Estimates, from a fitted model

ML-estimated Debye temperature [kelvin]:
LaPt0.8Ni0.2Si3 | 378
HoRuGe | 298
MgFe6Sn6 | 343
YbSi2Ni9 | 415
HoGePd | 277
Pm-3m Ti15S15Ir2 | 449
Ho2Pd2Ga | 225
F0.7H0.3 | 201
Se2In2As3 | 194
Pd0.39Cu0.61 | 308
CeRh2P2 | 356
CeCr2 | 232
Al1.01Co0.495Ni0.4208Pt0.0742 | 501
Hf2ZrMnPd3As4 | 253
TiZrGa | 360
Fe0.75Ru0.25Se0.963 | 215
ZnPt10O3 | 226
Sr2.13Pr1.87Bi3 | 168
Ca4Yb3Bi8 | 153
NdTaAsO | 286
InGe | 196
P6_3/mmc Ti3Al0.63Ga0.37 | 467
Pd2.87Nd0.13Pb | 226
LiLu(MoS4)2 | 244
RhTeBi | 257
V0.83Hf2Bi3.17 | 168
Ba0.8Sr0.2 | 113
Mn3.4Pb0.6 | 296
HoNi2Ge | 315
Zr5Ge1.7Ru1.3 | 314
Mg2.97Sb2Y0.03 | 226
Rh2.04Mn0.13Sb1.87 | 279